compound; space group; functional; hole effective mass m_h* [m0]
SrMg2(PO4)2; R-3; ML-r²SCAN; 4.3
Bi2Mg9Te6; I2_13; ML-r2SCAN+rVV10; 0.99
SrY2TiN4; Cmcm; ML-r²SCAN; 1.14
LaCuO2; P2_1/m; ML-r2SCAN+U; 3.4
GaAlBr4; Pnna; ML-r2SCAN+rVV10; 3.4
Zr2Cr2Ag2SeS7; P1; ML-r²SCAN; 1.12
SrSnS3; R-3; ML-r2SCAN+rVV10; 1.95
CsAlAs2Te2O5; C2; ML-r2SCAN+rVV10; 1.33
LiAgZrTe3; P21/m; ML-r²SCAN; 0.45
Li2CaTiO4; Cc; ML-r²SCAN; 4.4
Sr5Zr3Ti2Si10O35; C2; ML-r²SCAN; 7.2
Li4OF2; I4/mmm; ML-r²SCAN; 2.23